tetragonal Sr5Bi3F [I4/mcm]
functional: ML-r²SCAN+rVV10 shifted to the HSE06 gap
ordinary refractive index at 589 nm: 3.8